Estimated by a model fitted to DFT

{"formula": "rutile GeO2", "sg": "P42/mnm", "case": "Ga on Ge's site next to Zn on Ge's site", "xc": "surrogate HSE06 hybrid DFT", "remark": "shallow levels aren't counted", "(−/2−) thermodynamic transition level above the valence band edge [eV]": 1.3}